Formula	Space group	Functional	Enthalpy of formation [eV per atom]
Zr$_2$Pd$_4$Au	C2/m	ML-DFT-r2SCAN	-0.8
SrCa$_3$Cr$_2$Hf$_8$Zn$_3$Te$_6$	I4/mmm	ML-DFT-PBEsol	-0.7